{"formula": "MgMoH6C2SO11", "sg": "C2/m", "xc": "ML-r2SCAN+U+rVV10", "average electron effective mass [m₀]": 13.1}
{"formula": "MoSc3O7", "sg": "C2221", "xc": "ML-r2SCAN+U", "average electron effective mass [m₀]": 1.36}
{"formula": "inverse trirutile Mn2TeO6", "sg": "P42/mnm", "xc": "ML-r2SCAN+U", "average electron effective mass [m₀]": 2.19}
{"formula": "C6H4N4O2Zn", "sg": "Pc", "xc": "ML-r2SCAN+rVV10", "average electron effective mass [m₀]": 6.7}
{"formula": "TaScCs2F10", "sg": "P21", "xc": "ML-DFT-r2SCAN", "average electron effective mass [m₀]": 29}
{"formula": "NiCuLa2O5", "sg": "P2/c", "xc": "ML-r2SCAN+U", "average electron effective mass [m₀]": 2.60}
{"formula": "BPSe3", "sg": "Pnma", "xc": "ML-r2SCAN+rVV10", "average electron effective mass [m₀]": 0.51}
{"formula": "RbSiH3", "sg": "P21/m", "xc": "ML-DFT-r2SCAN", "average electron effective mass [m₀]": 0.65}
{"formula": "Zr4Cu3ZnO12", "sg": "Im-3", "xc": "ML-DFT-r2SCAN", "average electron effective mass [m₀]": 5.5}
{"formula": "RbCaClBr2", "sg": "Cm", "xc": "ML-r2SCAN+rVV10", "average electron effective mass [m₀]": 0.42}
{"formula": "BaTi3Cd3GePb4O16", "sg": "P212121", "xc": "ML-DFT-r2SCAN", "average electron effective mass [m₀]": 1.61}
{"formula": "MgIn2Te2S2", "sg": "I41/amd", "xc": "ML-r2SCAN+rVV10, without spin-orbit coupling, over all directions", "average electron effective mass [m₀]": 0.247}
{"formula": "Ta2NiSr6Te12", "sg": "Pna21", "xc": "ML-r2SCAN+U", "average electron effective mass [m₀]": 2.38}
{"formula": "Sb3As3Se3S2O4", "sg": "P21/c", "xc": "ML-DFT-r2SCAN", "average electron effective mass [m₀]": 0.86}
{"formula": "Pb8Bi7ScS20", "sg": "Pnma", "xc": "ML-r2SCAN+rVV10", "average electron effective mass [m₀]": 0.40}
{"formula": "La2SrO4", "sg": "P31", "xc": "ML-DFT-r2SCAN", "average electron effective mass [m₀]": 0.93}
{"formula": "URbSbO6", "sg": "Ima2", "xc": "ML-DFT-r2SCAN", "average electron effective mass [m₀]": 27.7}
{"formula": "K12BiNb3O16", "sg": "R3m", "xc": "ML-DFT-r2SCAN", "average electron effective mass [m₀]": 1.02}
{"formula": "ZnAgBSe3", "sg": "C2221", "xc": "ML-r2SCAN+rVV10", "average electron effective mass [m₀]": 0.209}
{"formula": "Bi2K2CsCl9", "sg": "P-3m1", "xc": "ML-r2SCAN+rVV10", "average electron effective mass [m₀]": 0.65}
{"formula": "Al4CdSb4S", "sg": "P-1", "xc": "ML-DFT-r2SCAN", "average electron effective mass [m₀]": 0.262}
{"formula": "barium aluminate (BaAl2O4)", "sg": "P21/c", "xc": "ML-DFT-r2SCAN", "average electron effective mass [m₀]": 0.43}
{"formula": "In2Cs3Cl9", "sg": "R-3c", "xc": "ML-r2SCAN+rVV10", "average electron effective mass [m₀]": 0.61}
{"formula": "BaCaOsO6", "sg": "P312", "xc": "ML-DFT-r2SCAN", "average electron effective mass [m₀]": 1.37}
{"formula": "ZnCdSi2P4", "sg": "I-4", "case": "carriers: electrons", "xc": "ML-HSE06 with spin-orbit coupling where it matters, over all directions", "average electron effective mass [m₀]": 0.39}
{"formula": "P16H24Br4O2Zn", "sg": "P1", "xc": "ML-r2SCAN+rVV10", "average electron effective mass [m₀]": 2.8}
{"formula": "NiLi4SbO6", "sg": "C2", "xc": "ML-r2SCAN+U", "average electron effective mass [m₀]": 6.2}
{"formula": "InCdTiNa2KSe6", "sg": "C2/m", "xc": "ML-r2SCAN+rVV10", "average electron effective mass [m₀]": 1.38}
{"formula": "C32H26N2O2S4", "sg": "P-1", "xc": "ML-r2SCAN+rVV10", "average electron effective mass [m₀]": 5.6}
{"formula": "Na3YP2O8", "sg": "C2/m", "xc": "ML-DFT-r2SCAN", "average electron effective mass [m₀]": 0.55}
{"formula": "Ba2Sb2S5", "sg": "Cm", "xc": "ML-r2SCAN+rVV10", "average electron effective mass [m₀]": 0.53}
{"formula": "LiBC2O4F2", "sg": "Cmcm", "xc": "ML-DFT-r2SCAN", "average electron effective mass [m₀]": 6.8}